Approximate values: calculated results with some random noise added.

Checked the approximate r2SCAN+rVV10 with HSE06 band edges valence offset (film less substrate) for a film of cubic PbSe(100) on tetragonal Ca₄As₂O(001) and got 0.93 eV.
Note that the approximate HSE06 binding energy (positive if they attract) (between neutral defects) for a pair made of substitutional Be and substitutional Be in C (No. 227) is 2.94 eV.
Q: What is the approximate HSE06 binding energy (positive if they attract) (between neutral defects) for a pair made of Ge at the Ga position and C at the N position in alpha-GaN? A: 3.4 eV.
Based on approximate HSE06, the binding energy (positive if they attract) (Hf_Al(+1) + v_Al(-3) → Hf_Al–v_Al(-2)) for a pair made of the Al vacancy and Hf at the Al position in w-AlN (remark: v_Al can rearrange into a lower defect) is estimated at about 2.46 eV.
The short answer is that the approximate r2SCAN+rVV10 with HSE06 band edges conduction offset (film less substrate) for a film of tetragonal ZnP₂(001) on trigonal Nd₂O₂Se(0001) (remark: 4f levels left out) is 0.21 eV.
Based on approximate HSE06, the binding energy (positive if they attract) (between neutral defects) for a pair made of B at the Si position and As at the Si position in zinc-blende Si₀.₅Ge₀.₅ (No. 216, ordered alloy) (remark: As_Si–B_Si(0) can rearrange into a lower defect; B_Si(-1) can rearrange into a lower defect) is estimated at 1.68 eV.
The value we adopt for the approximate r2SCAN binding energy (positive if they attract) (Ti_Si(0) + C_i(-2) → Ti_Si–C_i(-2)) of a pair made of interstitial C and Ti at the Si position in 4H-SiC is about 1.6 eV.
With the approximate HSE06 functional, the metastable transition level above valence band (+2/+1) for P on C's site next to interstitial H in 4H-SiC (P63mc) works out to 1.3 eV.
For Tl substituting for Si at the interface between GaP and the Si(001) substrate (1.69×10¹⁴/cm²), approximate r2SCAN gives the energy relative to the main interface site (in place of Si, in the second atomic layer of Si) as 0.5 eV.
Going by approximate r2SCAN, the free energy of segregation to grain boundaries for Pb-doped Ir at 750 K should be -1.28 eV.
Approximate HSE06 puts the metastable transition level below conduction band (-1/-2) for P on Si's site next to P on Si's site in alpha-quartz SiO2 (P3221) (remark: the host may rearrange around P_Si–P_Si(-2)) at 2.19 eV.
The short answer is that the approximate HSE06 migration barrier (in all three dimensions) for vacancy-assisted diffusion of substitutional Ca on In sites in In₂O₃ (No. 206, bixbyite, 4- charge state) (remark: The guest and the vacancy have formal charges of one sign, so they may repel, and be kept together only by the definition) is 2.04 eV.
For the transition level above valence band (+5/+3) of a pair made of N at the O position and C at the O position in bixbyite In₂O₃ (No. 206) (remark: C_O–N_O(+5) may not be converged), approximate r2SCAN yields 0.11 eV.
